# Predictions of a model fitted to DFT for real and hypothetical materials

| compound | space group | theory | estimated band gap [eV] |
|---|---|---|---|
| La<sub>4</sub>Ti<sub>3</sub>O<sub>12</sub> | R32, no. 155 | ML-HSE06 hybrid DFT | 4.38 |
| AgZnAlS<sub>3</sub> | I-42d, no. 122 | ML-DD-RSH-CAM with spin-orbit coupling | 3.79 |
| ScSiMoAsRuO<sub>6</sub> | Cmm2, no. 35 | ML-HSE06 hybrid DFT | 1.25 |
| BaMg<sub>2</sub>GaN<sub>3</sub> | Pnnm, no. 58 | ML-DD-RSH-CAM with spin-orbit coupling | 3.00 |
| SrCaAl<sub>7</sub>Sb<sub>7</sub>Te<sub>7</sub>S<sub>16</sub> | Pmmm, no. 47 | ML-HSE06 hybrid DFT | 1.47 |
| Li<sub>2</sub>Ca<sub>2</sub>SbAs | Pmc2<sub>1</sub>, no. 26 | ML-HSE06 hybrid DFT | 1.33 |
| Tl3In9Te12Se5S | I422 | ML-G0W0 with spin-orbit coupling | 1.20 |
| Cs<sub>3</sub>K<sub>2</sub>ReO<sub>6</sub> | Cm, no. 8 | ML-HSE06 hybrid DFT | 3.61 |
| Rb<sub>2</sub>MnTe<sub>3</sub> | C2/c, no. 15 | ML-HSE06 hybrid DFT | 0.00 |
| monoclinic Ag3RuCl6 | P21/c, monoclinic | ML-HSE06 hybrid DFT | 1.71 |
| RbNaTcH<sub>9</sub> | Pnma, no. 62 | ML-HSE06 hybrid DFT | 5.95 |
| Ca<sub>3</sub>Lu<sub>2</sub>Si<sub>3</sub>O<sub>12</sub> | Ia-3d, no. 230 | ML-HSE06 hybrid DFT | 6.06 |